ML-r2SCAN on a learned potential's paths predicts that diffusion of interstitial Mg in cubic Ta<sub>4</sub>C<sub>3</sub>Mg in Pm-3m, no. 221 (path: the easiest) has a diffusion barrier of 0.4 eV.
an ML model of a learned potential gives non-crystalline aluminum silicon yttrium oxide (Al<sub>0.57</sub>Si<sub>0.22</sub>Y<sub>0.21</sub>O<sub>1.61</sub>) a mass density ρ<sub>m</sub> of 3.3 g/cc.
ML-r2SCAN predicts that W3NiIr4 in I4/mmm has a predicted band gap of 0.0 eV.
ML-r2SCAN+rVV10 predicts that RhSeF in P3m1 has a predicted band gap of 1.2 eV.